Machine-learning estimates, not calculations

{"compound": "low quartz (SiO2)", "system": "Fe_i-O_i complex", "method": "ML-HSE06", "remark": "shallow levels aren't counted", "energy of the -1/-2 transition below the conduction band bottom [eV]": 1.06}
{"compound": "MgO", "space_group": "Fm-3m", "system": "nearest-neighbor pair of a K atom at an interstitial site and a Cl_O substitution", "method": "ML-HSE06", "remark": "shallow levels aren't counted", "transition level below conduction band (+2/0) [eV]": 0.11}
{"compound": "α-Al2O3", "system": "extra N atom between lattice sites with the C_Al substitutional defect as its nearest neighbour", "method": "ML-predicted HSE06", "remark": "shallow levels aren't counted", "charge transition level (-2/-3) below the conduction band minimum [eV]": 1.18}
{"compound": "baddeleyite (ZrO2)", "system": "F on the O sublattice adjacent to the Ni_i defect", "method": "ML-HSE06", "remark": "shallow levels aren't counted", "transition level below conduction band (0/-1) [eV]": 0.31}